Properties predicted by machine learning for known or invented materials

Task: estimate the ML-r2SCAN+rVV10 with HSE06 band edges result for tetragonal ZrO₂(101) on an InGaO₃(0001) substrate.
Answer: valence offset (film less substrate) 0.04 eV

Task: estimate the ML-r2SCAN+rVV10 with HSE06 band edges result for Sr₃V₂O₈(0001) on a tetragonal BaTiO₃(100) substrate, lattice match 2.
Answer: valence offset (film less substrate) -0.57 eV